formula & symmetry & system & functional & remark & result \\
\hline
Bi2AsSe4(10-14) surface & R-3m, no. 166 & - & ML-r2SCAN+rVV10 & - & vacuum work function 4.38 eV \\
Sr10As2S7 & P21/c & (100) surface & ML-r2SCAN & - & ionization potential (IP) 3.37 eV \\
Hg3PSe4I & P63mc, no. 186 & - & ML-r2SCAN and r2SCAN+rVV10 & - & static relative permittivity 15.7 \\
KAgPdS5 & P21/m, no. 11 & - & ML-r2SCAN & - & effective mass (holes) 1.31 mₑ \\
Zr2CuAg(103) surface & P4mm, no. 99 & - & ML-RPBE & - & adsorption energy of CO calculated with the RPBE functional -2.34 eV \\
C16H14N2O4Pb & C2/c, no. 15 & - & ML-r2SCAN+rVV10 & - & formation energy -0.25 eV/atom \\
ZnAlAsS & Pmm2, no. 25 & - & ML-r2SCAN & - & formation energy -0.75 eV/atom \\
single-layer phosphorene contacted by Ti3C2Cl2 & - & - & ML-r2SCAN+rVV10 & - & energy per unit area to separate the interface into unrelaxed slabs 0.26 J/m2 \\
FeTe3Pt3O13(3-1-21) surface & R-3, no. 148 & - & ML-r2SCAN+U & - & ionization potential (IP) 5.47 eV \\
Si1−xGex (x = 0.875)–ZnSe heterointerface on a (001) Si substrate & - & - & ML-HSE06 + SOC & this method failed a lab check & conduction band offset (ZnSe relative to Si0.125Ge0.875) -0.01 eV \\
85.7ZnO-7.7In2O3-2.2Ga2O3-4.4SiO2 glass (mol%) & - & - & ML-r2SCAN+rVV10 & a learned potential made the glass & density (d) 5.63 g/cm3 \\
amorphous Si49Al32Y19 oxide & - & - & ML-r2SCAN+rVV10 & a learned potential made the glass & Young's modulus E 91 GPa \\
Li2PaNbO6(01-15) surface & R-3, no. 148 & - & ML-r2SCAN & - & surface energy 1.00 J/m2 \\
Gd2O3 (110) on top of Li2ZrF6 (10-10) & - & - & ML-r2SCAN+rVV10 & this method failed a lab check & work of separation 1.18 J/m2 \\
Ge26Al5S69 glass & - & - & ML-r2SCAN+D3 & a learned potential made the glass & estimated E_gap (excl. tail states) 2.36 eV \\
PtBi/InAs (110) stack & - & - & ML-r2SCAN & - & interfacial energy per unit area (γ_int) 0.47 J/m2 \\
InCu5Zn2 & Immm, no. 71 & - & ML-r2SCAN & - & Drude plasma frequency 7.50 eV \\
amorphous SiO2/HfO2 with an oxide layer of 75% Ra and 25% P & - & - & ML-r2SCAN & a learned potential made the glass; this method failed a lab check; the HfO2 is largely crystalline & threshold-voltage change (ΔVTH) -1.097 V \\
Ga2AlSe2S2 & R-3m, no. 166 & - & ML-r2SCAN+rVV10 & - & estimated band gap Eg 2.04 eV \\
Li2CdSnSe4(001) surface & I-42m, no. 121 & - & ML-r2SCAN+rVV10 & - & ionization potential (IP) 5.21 eV \\
Li5AgPb3Br12 & Pm, no. 6 & - & ML-r2SCAN & - & K0 21.1 GPa \\
interface between Cr3Zn and SiO2 & - & - & ML-r2SCAN & a learned potential made the glass; this method failed a lab check & effective metal work function 4.01 eV \\
molybdenum containing dissolved mercury at 550 kelvin & - & - & ML-r2SCAN & - & GB segregation free energy -1.29 eV \\
Zn2PtO4 & P4322, no. 95 & Zn diffusing interstitially, ion charge: 2, path: the easiest & ML-HSE06 on a learned potential's paths & - & migration energy barrier 0.13 eV \\